Surrogate-model predictions

ML-HSE06 gives Mo-site Be neighboring Mo-site Ti in 2H-MoS2 (P6_3/mmc) a binding energy (positive if they attract) (Be_Mo(-1) + Ti_Mo(-1) → Be_Mo–Ti_Mo(-2)) of 0.33 eV. ML-estimated r2SCAN predicts that diffusion of the Zr_Si-v_Si complex in diamond-cubic Si (Fd-3m) (charge state +2) has a migration barrier of 2.16 eV. estimated HSE06 gives Sn-site Zn neighboring a F interstitial defect in rutile SnO2 (remark: shallow levels aren't counted) a transition level above valence band (-2/-3) of 2.23 eV. ML-HSE06 gives Ca-site Li neighboring a missing F atom in fluorite CaF2 a binding energy (positive if they attract) (Li_Ca(-1) + v_F(-1) → Li_Ca–v_F(-2)) of -0.67 eV. ML-estimated HSE06 predicts that Hf-site Nb neighboring O-site P in orthorhombic hafnium oxide HfO2 (Pca2_1) has a binding energy (positive if they attract) (Nb_Hf(+1) + P_O(+3) → Nb_Hf–P_O(+4)) of 0.22 eV. ML-predicted HSE06 gives Ga-site W neighboring a H interstitial defect in zinc-blende GaAs (F-43m) (remark: shallow levels aren't counted) a transition level above valence band (+2/+1) of 0.57 eV. ML-estimated HSE06 gives a C interstitial defect neighboring an O interstitial in cuprite Cu2O (remark: shallow levels aren't counted) a transition level below conduction band (+2/+1) of 1.89 eV. ML-predicted HSE06 gives Al-site Si neighboring Al-site Zr in B3 AlAs a binding energy (positive if they attract) (between neutral defects) of 0.53 eV. ML-predicted HSE06 gives C on N's site next to interstitial vanadium (V, which isn't a vacancy) in h-BN (P63/mmc) (remark: shallow levels aren't counted) a transition level above valence band (+2/+1) of 0.58 eV. ML-predicted HSE06 predicts that a Co interstitial defect neighboring a H interstitial defect in diamond (C) has a binding energy (positive if they attract) (Fermi level at the conduction band's bottom) of 1.15 eV. estimated HSE06 gives O-site Se neighboring In-site Si in bixbyite In2O3 a binding energy (positive if they attract) (Fermi level at the conduction band's bottom) of 0.65 eV. ML-predicted HSE06 gives a Zn-vacancy complex in Ge-I a binding energy (positive if they attract) (Zn_Ge(-2) + v_Ge(0) + 2 h⁺ → Zn_Ge–v_Ge(0)) of 1.34 eV. ML-predicted HSE06 gives Si-site Pd neighboring C-site S in 4H-SiC a binding energy (positive if they attract) (between neutral defects) of 4.59 eV. ML-predicted HSE06 predicts that In-site C neighboring a F interstitial defect in zinc-blende InP (F-43m) (remark: shallow levels aren't counted) has a transition level above valence band (+1/0) of 0.25 eV. ML-estimated r2SCAN predicts that In migration by the interstitial mechanism in BeO (P63mc) (wurtzite, charge +1) has a migration barrier of 1.01 eV. surrogate HSE06 gives B-site Hf neighboring As-site O in cubic BAs (F-43m) (remark: shallow levels aren't counted) a transition level above valence band (0/-1) of 1.81 eV. ML-predicted HSE06 gives P on Al's site next to Sr on Al's site in alpha-Al2O3 (R-3c) a binding energy (positive if they attract) (P_Al(+2) + Sr_Al(-1) → P_Al–Sr_Al(+1)) of 1.35 eV. ML-predicted HSE06 gives Mg-site Al neighboring Mg-site Ge in periclase (MgO) a binding energy (positive if they attract) (between neutral defects) of 1.03 eV. ML-predicted r2SCAN predicts that W_i migration in zinc-blende CdTe (F-43m) (charge state +1) has a migration barrier of 0.81 eV. ML-estimated HSE06 predicts that Ge-site Mn neighboring a Ni interstitial defect in argutite (GeO2) (remark: shallow levels aren't counted) has a transition level below conduction band (+3/+2) of 3.44 eV. ML-estimated HSE06 predicts that O-site C neighboring a Cr interstitial defect in beta-Ga2O3 (C2/m) has a binding energy (positive if they attract) (Fermi level at mid-gap) of 0.07 eV. surrogate HSE06 gives Sc on Ga's site next to Sr on Ga's site in wurtzite GaN (P63mc) (remark: shallow levels aren't counted) a transition level above valence band (0/-1) of 0.68 eV. ML-predicted HSE06 predicts that Sr_i migration in rhombohedral LaAlO3 (R-3c) (charge state +2) has a migration barrier of 1.82 eV. surrogate HSE06 predicts that Ga-site Mo neighboring Ga-site Si in CuAu-I ordered InGaAs2 (P-4m2) (chemically ordered alloy) has a binding energy (positive if they attract) (Mo_Ga(+1) + Si_Ga(+1) → Mo_Ga–Si_Ga(+2)) of -0.27 eV. estimated HSE06 predicts that Si-site As neighboring a Cl interstitial defect in zircon-type HfSiO4 (remark: shallow levels aren't counted) has a transition level above valence band (0/-2) of 4.82 eV. surrogate HSE06 gives Ca on Ga's site next to N on O's site in InGaZnO4 (P2/m) (an ordered alloy) a binding energy (positive if they attract) (Ca_Ga(-1) + N_O(0) → Ca_Ga–N_O(-1)) of -0.27 eV. ML-estimated HSE06 predicts that a H interstitial defect neighboring an O interstitial defect in zinc-blende GaP (F-43m) (remark: shallow levels aren't counted) has a transition level above valence band (+1/-1) of 1.4 eV. estimated HSE06 predicts that a H interstitial defect neighboring a Li interstitial defect in zinc-blende SiGe (chemically ordered alloy) (remark: shallow levels aren't counted) has a transition level above valence band (+2/0) of 0 eV. ML-HSE06 predicts that S migration by the interstitial mechanism in ZnTe (F-43m) (zinc-blende, charge +1) has a migration barrier of 0.69 eV. estimated r2SCAN gives Pd migration by the interstitial mechanism in GaSb (F-43m) (zinc-blende, charge +1) a migration barrier of 0.2 eV. ML-predicted HSE06 gives C migration by the interstitial mechanism in Si2N2O (Cmc21) (orthorhombic, charge +4) a migration barrier of 1.59 eV. estimated HSE06 predicts that Ti-site Nb neighboring a Fe interstitial defect in anatase TiO2 (remark: shallow levels aren't counted) has a transition level above valence band (+5/+4) of 0.46 eV.